| formula | space group | system | method | remark | result |
|---|---|---|---|---|---|
| tetragonal CsLuB4H16 | I41/a | - | ML-DFT-r2SCAN | - | static permittivity 5.02 |
| amorphous Zr87Al8Pt5 oxide | - | - | ML-DFT-r2SCAN | a learned potential made the glass | static dielectric constant 22.6 |
| Cs4NaAgBi2 | C2/m | - | ML-DFT-HSE06 | - | estimated band gap 0.99 eV |
| trigonal palladium thiophosphate (Pd3P2S8) | P-3m1 | copper substituting for palladium, in the growth environment that most promotes this defect | ML-r2SCAN+rVV10 with HSE06 band edges | further charges may be stable | formation energy with Fermi level in mid gap 0.64 eV |
| Pnma GeS(001) on R-3 CaPdF6(01-12) | - | - | ML-r2SCAN+rVV10 | this method failed a lab check | work of separation 0.68 J/m² |
| monoclinic Al2BiS4 | P21 | - | an ML model of an optimally tuned hybrid | - | estimated band gap 3.31 eV |
| In0.4375Al0.5625As0.25P0.75/In0.0625Ga0.9375As0.875P0.125, strained to InP (001) | - | - | ML-HSE06 with spin–orbit coupling | this method failed a lab check | hole barrier from the first layer into the second -0.60 eV |
| tetragonal H6O2TiF6 | P41212 | - | ML-DFT-HSE06 | - | estimated band gap 6.97 eV |
| triclinic Nb2Se9(010)/tetragonal CuInSe2(110) junction | - | - | ML-r2SCAN+rVV10 | this method failed a lab check | work of separation 0.43 J/m² |
| Sr0.5Pb0.5SnO3/KTaO3, strained to SrTiO3 (001) | - | - | an ML model of a dielectric-dependent hybrid with spin–orbit coupling | this method failed a lab check | hole barrier from the first layer into the second 0.86 eV |
| monoclinic Nb3Y2CeO12 | C2/c | - | ML-DFT-r2SCAN | - | bulk modulus 129 GPa |
| Al2ZnGaCo2Au9 | P-1 | (001) surface | ML-RPBE | - | adsorption energy of OH by RPBE 0.62 eV |